Surrogate-model predictions

Formula	Method	Remark	W$_{sep}$ [J m-2]
cubic ZnFe$_2$O$_4$(110) with a cubic LuPd(110) overlayer	ML-r²SCAN+rVV10	this method failed a lab check: work of separation	3
palmierite-type Ba$_3$P$_2$O$_8$(0001) with a tetragonal NbPd$_3$(112) overlayer	ML-r²SCAN+rVV10	this method failed a lab check: work of separation	0.8
tetragonal CuInSe$_2$(101) with a tetragonal SnF$_4$(001) overlayer	ML-r²SCAN+rVV10	-	0.3
hexagonal MoS$_2$(0001) with a hcp Er(10-11) overlayer	ML-r²SCAN+rVV10	this method failed a lab check: work of separation	2
rhombohedral YI$_3$(0001) with a hexagonal CuS(0001) overlayer	ML-r²SCAN+rVV10	this method failed a lab check: work of separation	0.3
orthorhombic Ag$_2$SiO$_3$(010) with a hexagonal NbAu$_2$(10-11) overlayer	ML-r²SCAN+rVV10	this method failed a lab check: work of separation	2.6
rhombohedral MoS$_2$(0001) with a rhombohedral SrNiF$_6$(11-20) overlayer	ML-r²SCAN+rVV10	-	0.3
hexagonal WB$_2$(0001) with an orthorhombic Ru$_2$Si(010) overlayer	ML-r²SCAN+rVV10	-	5.7
rhombohedral PdCoO$_2$(0001) with a fcc Au(111) overlayer	ML-r²SCAN+rVV10	-	3.6
Sb(0001) on Mg-terminated MgB$_2$(0001)	ML-r²SCAN+rVV10	this method has passed no lab check, and failed one on pairs that react	0.9
P4/mmm MnIr(101) on C2/m Y2Si2O7(010)	ML-r²SCAN+rVV10	this method failed a lab check: work of separation	1.1
cubic TiN(100) with a trigonal TiSe$_2$(0001) overlayer	ML-r²SCAN+rVV10	-	1.2
tetragonal AgAlSe$_2$(110) with a L21 Co$_2$FeAl(111) overlayer	ML-r²SCAN+rVV10	this method failed a lab check: work of separation	2
Cmcm NbB(010) on P-3m1 SrMg2N2(0001)	ML-r²SCAN+rVV10	this method failed a lab check: work of separation	2.1
Pb(001) on ReB$_2$(10−10)	ML-r²SCAN+rVV10	this method has passed no lab check, and failed one on pairs that react	2.1
trigonal HfTe$_2$(0001) with a cubic HfC(100) overlayer	ML-r²SCAN+rVV10	-	0.7
half-Heusler LiZnP(110) with a hexagonal WC(10-10) overlayer	ML-r²SCAN+rVV10	this method failed a lab check: work of separation	1.5
rock-salt ThP(100) with a rhombohedral Ni$_3$S$_2$(10-11) overlayer	ML-r²SCAN+rVV10	-	2.3
rhombohedral YI$_3$(0001) with a rock-salt InTe(111) overlayer	ML-r²SCAN+rVV10	this method failed a lab check: work of separation	0.2
orthorhombic RuGa$_2$(001) with a cubic RuS$_2$(100) overlayer	ML-r²SCAN+rVV10	-	1.9
hexagonal YGa$_2$(0001) with an orthorhombic Pt$_3$Ge$_2$(001) overlayer	ML-r²SCAN+rVV10	-	2.8
orthorhombic GdAlO$_3$(100) with a cubic ZrMo$_2$(110) overlayer	ML-r²SCAN+rVV10	this method failed a lab check: work of separation	2.5
Sc(0001) on Sr-terminated SrVO$_3$(001)	ML-r²SCAN+rVV10	this method has passed no lab check, and failed one on pairs that react	2
trigonal ZrTe$_2$(0001) with a hexagonal AuSn(10-11) overlayer	ML-r²SCAN+rVV10	-	0.7